IrNa$_{4}$S$_{4}$ (space group I4/m) / ML-r2SCAN and HSE06 / total (electronic + ionic) dielectric constant: 9.5
amorphous Ge–Sb–Te–Se (15 at.% Ge, 16 at.% Sb, 11 at.% Te and 58 at.% Se) / ML-r2SCAN with HSE06's shift (remark: a learned potential made the glass; this method failed a lab check) / predicted Tauc band gap: 1.41 eV
GaY$_{2}$KS$_{5}$ (space group I4/mcm), neutral sulfur-site vacancy, S-rich / ML-DFT-r2SCAN / ΔE$_{f}$: 2.63 eV
bismuth disulfide(310) surface (space group C2/m), from the bulk band edges / ML-DFT-HSE06 / ionisation energy: 5.68 eV
AlSi4N2H4Br3 (space group R-3m) / ML-r2SCAN+rVV10 (remark: without LO-TO splitting) / maximum zone-center phonon frequency (no LO-TO splitting): 2404 cm⁻¹
interface of PbTi$_{0.25}$Ge$_{0.75}$O$_{3}$ with KTaO$_{3}$ grown on La$_{0.5}$Bi$_{0.5}$AlO$_{3}$(001) / an ML model of a dielectric-dependent hybrid with spin–orbit coupling (remark: this method failed a lab check) / valence band offset E$_{v}$(PbTi$_{0.25}$Ge$_{0.75}$O$_{3}$) − E$_{v}$(KTaO$_{3}$): 1.17 eV
amorphous C79P14B7 / ML-DFT-r2SCAN (remark: a learned potential made the glass) / formation energy E$_{f}$: 0.27 eV atom⁻¹
FeCoSi(11$\bar{2}$0) surface (space group P3m1) / ML-RPBE / DFT-RPBE adsorption energy E$_{ads}$ of N: -0.19 eV